Estimated by a model fitted to DFT

Crystal & Space group & Case & Theory & Remark & Result \\
\hline
theta-Al2O3 & C2/m & single F atom replacing O next to Sb occupying one Al site & surrogate HSE06 & - & fixed-charge binding energy (q = -3) 2.13 eV \\
monoclinic HfO2 & P21/c & first-neighbour pair formed by substitutional Sn on the Hf site and Fe at an interstitial site & ML-predicted HSE06 & shallow levels aren't counted & ε(-2/-3) referenced to the valence band edge 5.65 eV \\
α-SnO & P4/nmm & Lu on Sn's site next to a vacancy of O & ML-estimated HSE06 & - & binding energy when E_F lies at the conduction band's bottom 0 eV \\
diamond-cubic Ge & Fd-3m & Na interstitial immediately neighbouring one Au atom in place of a host Ge atom & ML-predicted HSE06 & - & binding energy of the pair in charge state 0 0.52 eV \\
cubic CaF2 & - & La_Ca-S_F complex & ML-estimated HSE06 & shallow levels aren't counted & +5/+4 charge-state transition energy above the VBM 0.42 eV \\
h-BN & P63/mmc & 1NN complex of an interstitial Li atom with one N atom in place of a host B atom & ML-estimated HSE06 & - & binding energy for E_F pinned at mid-gap 0.67 eV \\
2H-WS2 & P63/mmc & Be_W-V_S pair & ML-estimated HSE06 & - & binding energy (positive if they attract) (Be_W(-3) + v_S(0) → Be_W–v_S(-3)) 0.56 eV \\
SiC & - & Co substituting C and migrating via a C vacancy in the -1 charge state, 4H & ML-HSE06 & - & migration barrier 4.26 eV \\
silicon & - & nearest-neighbour configuration of Pd substituting for Si and Ge substituting for Si & ML-predicted HSE06 & - & binding energy associated with Ge_Si(0) + Pd_Si(-1) → Ge_Si–Pd_Si(-1) 0.01 eV \\
monoclinic ZrO2 & - & Be on Zr's site next to Ca on Zr's site & ML-estimated HSE06 & shallow levels aren't counted & +1/0 thermodynamic level (from VBM) 0.72 eV \\
wurtzite GaN & P63mc & complex of one W atom in place of a host Ga atom and a single O atom replacing N at nearest-neighbour separation & surrogate HSE06 & shallow levels aren't counted & transition level above valence band (+2/+1) 2.1 eV \\
β-Si3N4 & - & diffusing Ta interstitials carrying total charge +1 & ML-r2SCAN & - & energy barrier for diffusion (excluding formation) 0.93 eV \\
MgO & Fm-3m & interstitial Pt atom [0], rock-salt & estimated r2SCAN & - & migration barrier 0.87 eV \\
zinc-blende InP & F-43m & F_P-V_In complex & ML-predicted HSE06 & - & binding energy of the complex formed via F_P(+2) + v_In(-1) → F_P–v_In(+1) 2.17 eV \\
HfSiO4 & - & C interstitial [0], zircon-type & estimated HSE06 & - & diffusion barrier 1.71 eV \\
α-quartz SiO2 & - & Be on Si's site next to Sn on Si's site & ML-predicted HSE06 & - & binding energy (positive if they attract) (Be_Si(+1) + Sn_Si(0) → Be_Si–Sn_Si(+1)) 0.65 eV \\
wurtzite ZnO & - & single Cu interstitial in the first coordination shell of Hf on the Zn sublattice & estimated HSE06 & - & binding energy in the neutral charge state -0.48 eV \\
crystalline InGaZnO4, with Ga and Zn ordered in rows & - & substitutional Si on the In sublattice paired with Sn at an In site & estimated HSE06 & - & binding energy (positive if they attract) (Si_In(+1) + Sn_In(+1) → Si_In–Sn_In(+2)) -0.28 eV \\
rutile (TiO2) & - & interstitial N next to interstitial N & ML-HSE06 & - & fixed-charge binding energy for N_i(+2) + N_i(+2) → N_i–N_i(+4) 0.69 eV \\
CdTe & F-43m & Zr_Cd bound to a nearest-neighbour Cd vacancy, q = -2, zinc-blende & ML-r2SCAN & - & long-range migration barrier 1.35 eV \\
GeO2 & P42/mnm & As on interstitial sites in the +1 charge state, rutile & estimated r2SCAN & - & migration energy 0.99 eV \\
C & Fd-3m & H_i-K_i complex & ML-predicted HSE06 & - & E_B (neutral) 3.41 eV \\
beta-Ga2O3 & - & nearest-neighbor pair of P in place of one O atom and substitutional Li on the Ga sublattice & ML-estimated HSE06 & - & complex binding energy for total charge +1 3.5 eV \\
HfZrO4 & Pc & Ge atom occupying a Zr site next to a Co atom at an interstitial site, an ordered alloy & ML-estimated HSE06 & - & complex binding energy for total charge -1 0.91 eV \\